amorphous Ta62Si20Ti18 oxide by ML-r2SCAN with HSE06's shift (remark: a learned potential made the glass; this method failed a lab check) => predicted optical band gap E_g from the Tauc plot 4.53 eV
AgGeSbO5 (C2/c) by ML-HSE06 => predicted VBM–CBM gap 2.14 eV